crystal, functional, remark, separation work [J/m²]
AuBr bilayer, ML-r2SCAN+rVV10, this method failed a lab check, 0.25
CdAlCl4 bilayer, ML-r2SCAN+rVV10, this method failed a lab check, 0.17